Estimates, from a fitted model

For each compound: ML-estimated high-frequency permittivity; ML-estimated rigidity modulus [GPa]; ML-estimated static dielectric constant
TmSrO3 3.71 61 19.6
TaRhS4 15.0 32.3 21.6
AlSbTeS2 8.0 13.6 24.1
Mg3Al2N4 4.29 93 12.6
OsLi2O3 11.5 55 22.9
Au3Tm2Yb3O12 5.0 58 15.0
YbFe3Pb2O8 6.0 50 35.2
CuBe3H8 4.52 26.5 8.1